Estimated by a model fitted to DFT

{"formula": "SiC", "sg": "F-43m", "case": "vacancy-mediated W diffusion, 3C, on C's site, paired with a vacancy of C, charge +1", "xc": "ML-r2SCAN", "hopping barrier for long-range diffusion [eV]": 5.57}
{"formula": "GaAs", "sg": "F-43m", "case": "-1 state of interstitial Al atoms, zinc-blende", "xc": "estimated HSE06", "energy barrier for diffusion (excluding formation) [eV]": 1.16}
{"formula": "Ir", "sg": "Fm-3m", "case": "B migration by the vacancy mechanism, fcc, on Ir's site, paired with a vacancy of Ir", "xc": "ML-r2SCAN", "long-range migration barrier [eV]": 1.63}
{"formula": "germanium", "case": "interstitial Ti [0]", "xc": "ML-estimated r2SCAN", "rate-limiting migration barrier [eV]": 1.2}
{"formula": "ZrO2", "case": "substitutional In on the Zr sublattice diffusing with a Zr vacancy [-5], tetragonal", "xc": "ML-r2SCAN", "kinetic barrier to long-range diffusion [eV]": 2.75}
{"formula": "TiC", "sg": "Fm-3m", "case": "Ta hopping via vacancies, rock-salt, on C's site, paired with a vacancy of C", "xc": "estimated r2SCAN", "diffusion barrier [eV]": 4.91}
{"formula": "Ga2O3", "case": "vacancy-assisted Te on O sites (with V_O) [+2], β-phase", "xc": "estimated r2SCAN", "rate-limiting migration barrier [eV]": 2.67}
{"formula": "polar orthorhombic HfO2", "case": "diffusing In interstitials in charge state +1", "xc": "estimated r2SCAN", "migration barrier [eV]": 1.65}
{"formula": "GaN", "sg": "P63mc", "case": "interstitial Lu diffusion, wurtzite, charge +3", "xc": "ML-predicted r2SCAN", "migration barrier [eV]": 1.49}
{"formula": "α-Al2O3", "case": "Mn_int carrying total charge +4", "xc": "ML-predicted r2SCAN", "migration barrier [eV]": 3.7}
{"formula": "TiO2", "case": "Fe_Ti–V_Ti complex carrying total charge 0, rutile", "xc": "ML-estimated HSE06", "migration barrier [eV]": 1.86}
{"formula": "fcc Au", "case": "P_Au–V_Au complex", "xc": "estimated r2SCAN", "migration barrier [eV]": 0.29}